ML-DFT-r2SCAN gives Hf2CuZnSi2 (hafnium copper zinc silicide) [P-4m2] an estimated E_gap of 0.00 eV.
ML-DFT-r2SCAN gives Ca2RhAu intermetallic [P2_1/m] an estimated E_gap of 0.00 eV.
ML-r²SCAN+rVV10 gives SrMg2Sn3N6 (strontium magnesium tin nitride) [P-3m1] an estimated E_gap of 2.08 eV.
ML-r²SCAN+U predicts that NaLa3Mn2O9 (sodium lanthanum manganese oxide) [P-3m1] has an estimated E_gap of 2.46 eV.